Predictions of a model fitted to DFT for possibly hypothetical materials:

According to ML-r2SCAN+rVV10 with HSE06 band edges, the In(101)–fluorite-structured CdF2(111) interface has an electron barrier of 0.13 eV.
According to ML-r2SCAN+rVV10 with HSE06 band edges, ZrTe(11-20) (P-6m2) deposited on Si3N4(10-10) (P31c) (remark: this method failed a lab check) has an electron barrier of 3.69 eV.
According to ML-r2SCAN, Zn9Ga2N8 (space group P213) has a shear modulus of 70 GPa.
At the ML-r2SCAN+U level, a MnSeO4(011) slab (space group Cmcm, no. 63) (from the bulk band edges) shows an ionization energy of 7.51 eV.
At the ML-r2SCAN+rVV10 level, the (11-4) surface of Mg3S2Se (space group Cc) shows a surface energy of 0.72 J/m2.
At the ML-r2SCAN+rVV10 level, double-layer AuSI (remark: this method failed a lab check) shows a work of separation of 0.264 J/m².
According to ML-r2SCAN, Y4PdAl12 (space group Im-3m) has a bulk modulus of 88 GPa.
According to ML-HSE06 with spin–orbit coupling, an In0.6875Al0.0625Ga0.25As/InxAl1−xAs (x = 0.5) heterostructure on a (110) GaAs substrate (remark: this method failed a lab check) has a hole barrier from the first layer into the second of 0.32 eV.
At the ML-r2SCAN+rVV10 level, KAsS3 (space group P2_1, no. 4) shows a hole mass of 1.52 m_e.
According to ML-HSE06, Cs4MgIn2As4 (space group Pccm) has an estimated band gap of 1.43 eV.
According to ML-r2SCAN+rVV10 with HSE06 band edges, the Ni(001)–SiC(110) (zinc blende type) interface has an electron barrier of 0.72 eV.
According to ML-HSE06, TbEu3TiSn3O14 (space group Imm2, no. 44) (remark: 4f levels left out) has an estimated band gap of 3.00 eV.
According to ML-r2SCAN, CaPt2S3 (space group Ama2, no. 40) has a bulk modulus of 77 GPa.
At the ML-r2SCAN+U+rVV10 level, GaMnCl6 (space group C2, no. 5) shows a hole mass of 3.01 m_e.
According to ML-r2SCAN, Ba3Ta2P7 (space group I4/mmm, no. 139) has a formation energy of -0.97 eV/atom.
At the ML-r2SCAN+rVV10 level, a CsZnSb(112) slab (space group I4/mmm, no. 139) shows a surface energy of 0.31 J/m2.